ML-r²SCAN+rVV10 shifted to the HSE06 gap gives CsKAu2S2 [Amm2] a direct contribution to the absorption coefficient at 589 nm of 0.0 per μm. ML-r²SCAN shifted to the HSE06 gap gives Cs₇Na₄Sn₃Br₅F₁₂ [P2₁, monoclinic] a direct contribution to the absorption coefficient at 589 nm of 0.0 per μm. ML-r²SCAN+rVV10 shifted to the HSE06 gap predicts that ordered Cs₀.₂K₀.₈Br [Cm, monoclinic] has a direct contribution to the absorption coefficient at 589 nm of 0.0 per μm. ML-r²SCAN shifted to the HSE06 gap gives Sr₂MoCu₃O₆ [P4/mmm, tetragonal] a direct contribution to the absorption coefficient at 589 nm of 2.3 per μm.